Machine-learning estimates for real and hypothetical materials (not simulated directly):

* lithium phosphate (Pmn2_1, #31), N_O center, at the chemical potential limit most favorable to the defect: ML-r2SCAN with HSE06 band edges (remark: further charges may be stable) formation energy with Fermi level at valence band top (charge 0) 2.06 eV
* In2AlO5 (C2/c), O vacancy, in the growth that favours it most: ML-r2SCAN+rVV10 with HSE06 band edges (remark: further charges may be stable) formation energy with Fermi level at valence band top (charge 0) 0.70 eV
* SrCuSeNa (P4/nmm, #129), V_Se center, at the chemical potential limit most favorable to the defect: ML-r2SCAN with HSE06 band edges (remark: further charges may be stable) formation energy with Fermi level at valence band top (charge 0) 2.09 eV
* HfSn2SeS3 (Pnma, #62), V_Sn center, at the chemical potential limit most favorable to the defect: ML-r2SCAN+rVV10 with HSE06 band edges (remark: further charges may be stable) formation energy with Fermi level at valence band top (charge 0) 1.49 eV
* C4H16Cl2N2O10 (P2_1/c, #14), Zr_H center, at the chemical potential limit most favorable to the defect: ML-r2SCAN with HSE06 band edges (remark: further charges may be stable) formation energy with Fermi level at valence band top (charge 0) 6.01 eV
* Rb3Ba7Th7TcN17 (P3m1), O on N's site, in the growth that favours it most: ML-r2SCAN with HSE06 band edges (remark: further charges may be stable) formation energy with Fermi level at valence band top (charge 0) 0.63 eV
* KCu4AsS4 (P2_1, #4), F_S center, at the chemical potential limit most favorable to the defect: ML-r2SCAN with HSE06 band edges (remark: further charges may be stable) formation energy with Fermi level at valence band top (charge 0) 1.53 eV
* GaSe2 (P1), Br on Se's site, in the growth that favours it most: ML-r2SCAN+rVV10 with HSE06 band edges (remark: further charges may be stable) formation energy with Fermi level at valence band top (charge 0) 1.47 eV